A fitted model's guesses for known or invented materials (not simulated directly)

ML-r²SCAN gives the (110) surface of Nb2N (Fd-3m) a workfunction of 3.56 eV.